Estimates for ideal, clean interfaces

* Fm-3m Al(111) on I4/mmm VNi3(001): surrogate r2SCAN+rVV10 W_sep 4.5 J/m^2